# Properties predicted by machine learning for possibly hypothetical materials

Within an ML model of the study of a defect (r2SCAN+rVV10, against HSE06's band edges), Si on Ga's site in CuGaTeSe (I212121) (remark: further charges may be stable) is found to have a defect's formation energy in mid-gap, under the growth that favours it of 0.7 eV.
Within ML-r2SCAN+rVV10 with HSE06 band edges, N on S's site in Nb2PS10 (P21212) (in the growth that favours it most) (remark: further charges may be stable) is found to have a formation energy with Fermi level in mid gap of 1.8 eV.
O-site Cl (Cl<sub>O</sub>) in Ca<sub>2</sub>MgO<sub>3</sub> (P-3m1, #164) was studied in an ML model of the study of a defect (r2SCAN, against HSE06's band edges) (remark: further charges may be stable), where its defect's formation energy in mid-gap, under the growth that favours it equals 0.7 eV.
Interstitial N (N<sub>i</sub>) in InSb (F-43m, #216) was studied in an ML model of the study of a defect (r2SCAN, against HSE06's band edges) (remark: further charges may be stable), where its defect's formation energy in mid-gap, under the growth that favours it equals 3.7 eV.
Within an ML model of the study of a defect (r2SCAN, against HSE06's band edges), interstitial H in NaCuZnTe2 (P3m1) (remark: further charges may be stable) is found to have a defect's formation energy in mid-gap, under the growth that favours it of 1.3 eV.
Dy on Sr's site in Ba3Sr4O7 (Immm) (in the growth that favours it most) was studied in ML-r2SCAN with HSE06 band edges (remark: further charges may be stable), where its formation energy with Fermi level in mid gap equals -1.2 eV.
Within ML-r2SCAN with HSE06 band edges, interstitial H (H<sub>i</sub>) in O<sub>6</sub>PuSr<sub>3</sub> (P6<sub>3</sub>/mmc, #194) (in the growth that favours it most) (remark: further charges may be stable) is found to have a formation energy with Fermi level in mid gap of 0.2 eV.
Mg on Te's site in Sc2Te3 (Fddd) (in the growth that favours it most) was studied in ML-r2SCAN+rVV10 with HSE06 band edges (remark: further charges may be stable), where its formation energy with Fermi level in mid gap equals 1.9 eV.
Within ML-r2SCAN with HSE06 band edges, Se-site Br (Br<sub>Se</sub>) in BeCdSe<sub>2</sub> (Pna2<sub>1</sub>, #33) (in the growth that favours it most) (remark: further charges may be stable) is found to have a formation energy with Fermi level in mid gap of 0.4 eV.
Within ML-r2SCAN+rVV10 with HSE06 band edges, Cd-site In (In<sub>Cd</sub>) in BeCd<sub>3</sub>Se<sub>4</sub> (P-43m, #215) (in the growth that favours it most) (remark: further charges may be stable) is found to have a formation energy with Fermi level in mid gap of -0.3 eV.
Interstitial Na (Na<sub>i</sub>) in MgNbO<sub>3</sub> (P-1, #2) was studied in an ML model of the study of a defect (r2SCAN, against HSE06's band edges) (remark: further charges may be stable), where its defect's formation energy in mid-gap, under the growth that favours it equals 2.6 eV.
Interstitial H (H<sub>i</sub>) in AsBSi<sub>2</sub> (I-42d, #122) was studied in an ML model of the study of a defect (r2SCAN, against HSE06's band edges) (remark: further charges may be stable), where its defect's formation energy in mid-gap, under the growth that favours it equals 1.7 eV.
Interstitial Te (Te<sub>i</sub>) in O<sub>5</sub>Pb<sub>3</sub>Ti (P2<sub>1</sub>, #4) was studied in an ML model of the study of a defect (r2SCAN, against HSE06's band edges, with one trapped carrier's self-interaction removed) (remark: further charges may be stable), where its defect's formation energy in mid-gap, under the growth that favours it equals 2.5 eV.
Ba-site La (La<sub>Ba</sub>) in Ba<sub>3</sub>O<sub>12</sub>SrW<sub>2</sub>Zn<sub>2</sub> (R3m, #160) (in the growth that favours it most) was studied in ML-r2SCAN with HSE06 band edges (remark: further charges may be stable), where its formation energy with Fermi level in mid gap equals -0.9 eV.
Within ML-r2SCAN with HSE06 band edges, Nb-site Co (Co<sub>Nb</sub>) in BaNbO<sub>6</sub>Sb (P-31c, #163) (in the growth that favours it most) (remark: further charges may be stable) is found to have a formation energy with Fermi level in mid gap of 1.5 eV.
F on the O site (F_O) in Bi(HSeO3)(SeO3) (Cc, #9) (growth conditions most conducive to defect formation) was studied in ML-r2SCAN+rVV10 with HSE06 band edges (remark: further charges may be stable), where its formation energy with Fermi level in mid gap equals 1.0 eV.
An Al interstitial (Al<sub>i</sub>) in Al<sub>2</sub>Cr<sub>3</sub>O<sub>12</sub> (P2<sub>1</sub>/c, #14) (in the growth that favours it most) was studied in ML-r2SCAN with HSE06 band edges (remark: further charges may be stable), where its formation energy with Fermi level in mid gap equals 2.2 eV.
Within ML-r2SCAN with HSE06 band edges, an O interstitial (O<sub>i</sub>) in GeK<sub>2</sub>O<sub>21</sub>S<sub>6</sub> (P-3, #147) (in the growth that favours it most) (remark: further charges may be stable) is found to have a formation energy with Fermi level in mid gap of 2.6 eV.
Within ML-r2SCAN with HSE06 band edges, Ti-site Bi (Bi<sub>Ti</sub>) in N<sub>4</sub>O<sub>8</sub>Sr<sub>2</sub>Ti (P1, #1) (in the growth that favours it most) (remark: further charges may be stable) is found to have a formation energy with Fermi level in mid gap of 1.7 eV.
Within ML-r2SCAN+rVV10 with HSE06 band edges, a Ba-on-Sr antisite defect (Ba<sub>Sr</sub>) in Ba<sub>2</sub>Bi<sub>2</sub>Sr (Cmc2<sub>1</sub>, #36) (in the growth that favours it most) (remark: further charges may be stable) is found to have a formation energy with Fermi level in mid gap of 0.3 eV.
Within ML-r2SCAN with HSE06 band edges, interstitial H (H<sub>i</sub>) in Al<sub>5</sub>In<sub>5</sub>N<sub>12</sub>Y<sub>2</sub> (P-1, #2) (in the growth that favours it most) (remark: further charges may be stable) is found to have a formation energy with Fermi level in mid gap of 0.4 eV.
O-site I (I<sub>O</sub>) in O<sub>11</sub>Ta<sub>4</sub>Tl<sub>2</sub> (C2/c, #15) was studied in an ML model of the study of a defect (r2SCAN, against HSE06's band edges, with one trapped carrier's self-interaction removed) (remark: further charges may be stable), where its defect's formation energy in mid-gap, under the growth that favours it equals 2.4 eV.
Within ML-r2SCAN with HSE06 band edges, N on O's site in Ca3GeO (Pm-3m) (in the growth that favours it most) (remark: further charges may be stable) is found to have a formation energy with Fermi level in mid gap of -0.5 eV.
Pb-site Co (Co<sub>Pb</sub>) in PbS<sub>4</sub>Sb<sub>2</sub> (Pnma, #62) (in the growth that favours it most) was studied in ML-r2SCAN with HSE06 band edges (remark: further charges may be stable), where its formation energy with Fermi level in mid gap equals 1.1 eV.
A vacancy on the Zn sublattice (V<sub>Zn</sub>) in O<sub>5</sub>WZn<sub>2</sub> (P2<sub>1</sub>2<sub>1</sub>2, #18) (in the growth that favours it most) was studied in ML-r2SCAN with HSE06 band edges (remark: further charges may be stable), where its formation energy with Fermi level in mid gap equals 1.9 eV.
Within ML-r2SCAN+rVV10 with HSE06 band edges, a S-on-Sb antisite defect (S<sub>Sb</sub>) in S<sub>3</sub>SbSc (I-43m, #217) (in the growth that favours it most) (remark: further charges may be stable) is found to have a formation energy with Fermi level in mid gap of 1.3 eV.
Within ML-r2SCAN with HSE06 band edges, interstitial H (H<sub>i</sub>) in AgAl<sub>2</sub>CuS<sub>4</sub> (I-42m, #121) (in the growth that favours it most) (remark: further charges may be stable) is found to have a formation energy with Fermi level in mid gap of 1.8 eV.
Within ML-r2SCAN+rVV10 with HSE06 band edges, Se-site S (S<sub>Se</sub>) in Mg<sub>3</sub>SeTe<sub>2</sub> (Cc, #9) (in the growth that favours it most) (remark: further charges may be stable) is found to have a formation energy with Fermi level in mid gap of 0.2 eV.
A Ge-on-Eu antisite defect (Ge<sub>Eu</sub>) in α-Eu<sub>2</sub>GeS<sub>4</sub> (in the growth that favours it most) was studied in ML-r2SCAN+rVV10 with HSE06 band edges (remark: further charges may be stable), where its formation energy with Fermi level in mid gap equals 1.1 eV.
Se on Al's site in AlAsWSe6 (P21/c) (in the growth that favours it most) was studied in ML-r2SCAN with HSE06 band edges (remark: further charges may be stable), where its formation energy with Fermi level in mid gap equals 1.0 eV.
Interstitial H (H<sub>i</sub>) in InKO<sub>2</sub> (R-3m, #166) was studied in an ML model of the study of a defect (r2SCAN, against HSE06's band edges) (remark: further charges may be stable), where its defect's formation energy in mid-gap, under the growth that favours it equals 0.5 eV.
Interstitial H in Mg4Ta2O9 (P-3c1) was studied in an ML model of the study of a defect (r2SCAN, against HSE06's band edges) (remark: further charges may be stable), where its defect's formation energy in mid-gap, under the growth that favours it equals 0.9 eV.